Task: estimate the ML-r2SCAN+rVV10 result for Na5Ca9SnAs8P [Pnma].
Answer: predicted Eg 1.14 eV

Q: What does ML-r2SCAN meta-GGA give for GaC2 [Cmcm]?
A: The predicted Eg is 0.00 eV.

Task: estimate the ML-r2SCAN meta-GGA result for Hf4Nb2O13 [C2].
Answer: predicted Eg 3.48 eV

Task: estimate the ML-r2SCAN+U+rVV10 result for Mn3V5CrPdO20 [P312].
Answer: predicted Eg 0.73 eV

Q: What does ML-r2SCAN+rVV10 give for BaSrScF [P-6]?
A: The predicted Eg is 0.00 eV.

Task: estimate the ML-r2SCAN meta-GGA result for Sr3Ca2Mg4O9 [P2_1].
Answer: predicted Eg 4.01 eV

Task: estimate the ML-r2SCAN+rVV10 result for suredaite (PbSnS3).
Answer: predicted Eg 1.15 eV

Q: What does ML-r2SCANh give for Pd4AuS [C2/c]?
A: The predicted Eg is 0.00 eV.

Task: estimate the ML-r2SCAN meta-GGA result for ScVO3 [Ibca].
Answer: predicted Eg 0.63 eV

Task: estimate the ML-r2SCAN meta-GGA result for Sr20Mg6Zn10Sb2As [Pmc2_1].
Answer: predicted Eg 0.00 eV

Q: What does ML-r2SCAN+U give for Cs3Rb3Na2Sc2Mn4F22 [P-1]?
A: The predicted Eg is 4.07 eV.

Q: What does ML-r2SCAN meta-GGA give for La6Mn2Al3Zn3Ge4 [C2/m]?
A: The predicted Eg is 0.00 eV.

Task: estimate the ML-r2SCAN+U result for Fr2PuF6 [Immm].
Answer: predicted Eg 2.42 eV

Task: estimate the ML-r2SCAN meta-GGA result for Hf3Ti4Fe [P3m1].
Answer: predicted Eg 0.00 eV

Q: What does ML-r2SCAN+rVV10 give for Ba3V4Sn9Se15S5 [I-4m2]?
A: The predicted Eg is 0.36 eV.

Task: estimate the ML-r2SCAN meta-GGA result for K2ZrTa2GeO10 [P2/c].
Answer: predicted Eg 4.05 eV

Task: estimate the ML-r2SCAN meta-GGA result for Mg3In2Sn6 [P-1].
Answer: predicted Eg 0.00 eV

Q: What does ML-r2SCAN meta-GGA give for Sc3PN [C2/c]?
A: The predicted Eg is 0.00 eV.

Task: estimate the ML-r2SCAN+U result for Mg3V5O12 [C2/c].
Answer: predicted Eg 0.52 eV

Q: What does ML-r2SCAN meta-GGA give for Ir19Ge18Si24 [I4/mmm]?
A: The predicted Eg is 0.00 eV.

Task: estimate the ML-r2SCAN meta-GGA result for Ta3AlSi2Pt3 [P2_1].
Answer: predicted Eg 0.00 eV

Q: What does ML-r2SCAN+rVV10 give for YAlSe2O [Pnma]?
A: The predicted Eg is 2.39 eV.

Q: What does ML-r2SCAN meta-GGA give for Ag2FeRh4Sb [P4/mmm]?
A: The predicted Eg is 0.00 eV.

Task: estimate the ML-r2SCAN meta-GGA result for BaIr2O5 [R-3m].
Answer: predicted Eg 0.00 eV